Estimates, from a fitted model

Each compound, then its ML-estimated elastic constant C11 [GPa]
YbCeFeCu = 70
InW$_3$ = 440
ZnIF = 49
N0.95O0.05 = 4.9
Eu$_6$GdVO$_{13}$ = 210
CsBr$_{0.3}$Cl$_{0.7}$ = 36
Sr3HoH3I6 = 46
Y$_4$C$_3$ = 140
Pt$_{0.6}$Ir$_{0.4}$ = 460
Ba$_2$CdRh$_2$O$_6$ = 190
TiO$_{12}$ (I4/mmm, No. 139) = 44
Ga2BAs3 = 160
SrCoCeScO$_6$ = 260
GaRh$_3$ = 270
Ag$_3$Se$_4$ = 48
Ta$_{0.45}$W$_{0.55}$ = 390